Task: estimate the ML-r2SCAN meta-GGA result for InW on amorphous Al2O3 (remark: a learned potential made the glass; this method failed a lab check).
Answer: effective metal work function 4.1 eV

Q: What does ML-r2SCAN meta-GGA give for NiHf in contact with a-Al2O3 (remark: a learned potential made the glass; this method failed a lab check)?
A: The effective metal work function is 3.7 eV.

Task: estimate the ML-r2SCAN meta-GGA result for crystalline PdW on amorphous ZrO2 with 7 O/nm² between them (remark: a learned potential made the glass; this method failed a lab check).
Answer: effective metal work function 5.0 eV

Q: What does ML-r2SCAN meta-GGA give for crystalline AgTi on amorphous HfO2 (remark: a learned potential made the glass; this method failed a lab check)?
A: The effective metal work function is 3.7 eV.

Q: What does ML-r2SCAN meta-GGA give for crystalline MoTc on amorphous Al2O3 with 4.5 O/nm² between them (remark: a learned potential made the glass; this method failed a lab check)?
A: The effective metal work function is 4.7 eV.

Q: What does ML-r2SCAN meta-GGA give for Fe3Nb in contact with a-HfSiO4 (remark: a learned potential made the glass; this method failed a lab check)?
A: The effective metal work function is 4.2 eV.

Task: estimate the ML-r2SCAN meta-GGA result for Zr3Cd in contact with a-HfO2 (remark: a learned potential made the glass; this method failed a lab check).
Answer: effective metal work function 3.5 eV

Q: What does ML-r2SCAN meta-GGA give for V3Pd in contact with a-HfO2, interfacial oxygen 7 nm⁻² (remark: a learned potential made the glass; this method failed a lab check)?
A: The effective metal work function is 4.3 eV.

Q: What does ML-r2SCAN meta-GGA give for Cd3Pt in contact with a-Al2O3 (remark: a learned potential made the glass; this method failed a lab check)?
A: The effective metal work function is 4.0 eV.

Q: What does ML-r2SCAN meta-GGA give for Pt3Pb in contact with a-SiO2 (remark: a learned potential made the glass; this method failed a lab check)?
A: The effective metal work function is 4.3 eV.

Task: estimate the ML-r2SCAN meta-GGA result for crystalline Tc in contact with a-ZrO2, interfacial oxygen 4.5 nm⁻² (remark: a learned potential made the glass; this method failed a lab check).
Answer: effective metal work function 4.5 eV

Task: estimate the ML-r2SCAN meta-GGA result for crystalline Nb3ZnN4 in contact with a-HfSiO4, interfacial oxygen 7 nm⁻² (remark: a learned potential made the glass; this method failed a lab check).
Answer: effective metal work function 5.7 eV